ML estimates for known or invented materials

Calculations on MgI<sub>2</sub> in R-3m with ML-r2SCAN+rVV10 (remark: without LO-TO splitting) yield a highest zone-center phonon frequency of 257 cm⁻¹.

With ML-r2SCAN+rVV10, we obtain for Im-3m Na(110) on P-3m1 CaI2(0001) (remark: this method failed a lab check) a work of separation of 0.12 J/m².

With ML-r2SCAN+rVV10, we obtain for a-Si<sub>0.56</sub>Ga<sub>0.35</sub>Sr<sub>0.09</sub>O<sub>x</sub>N<sub>y</sub> (N/(N+O) = 0.33) (remark: a learned potential made the glass) a Young's modulus of 111 GPa.

With ML-r2SCAN with HSE06 band edges, we obtain for a Ga-on-La antisite (Ga<sub>La</sub>) in La<sub>3</sub>GaO<sub>6</sub> in Cmc2<sub>1</sub> (at the allowed chemical potentials that minimize its formation energy) (remark: further charges may be stable) a formation energy with Fermi level in mid gap of 2.02 eV.